Estimates, from a fitted model

# ML-estimated Debye temperature [K]; ML-estimated thermal conductivity [W/(m K)]; ML-estimated volume per atom [Å³ per atom]; ML-estimated melting point T_m [K]; ML-estimated bulk modulus B [GPa]
Ca₃Zn | 223 57 36 878 23
TbPtN | 281 11.9 15.7 2094 170
ScCo₃B₄ | 743 19.3 9.1 1924 230
La₃Pd₄Si₀.₁₂Ge₃.₈₈ | 256 6.5 21 1574 100
BaGaSc | 209 1.66 31 1194 31
Ag3Mg2NbO6 [C2/m] | 359 2.44 12.8 1573 120
Ca₂Sr₂Ta₂O | 220 2.22 27 1313 50
Be0.04Cd0.96Te | 161 2.80 33 1251 43
Sr2HoGeO6 | 477 3.04 13.4 2273 150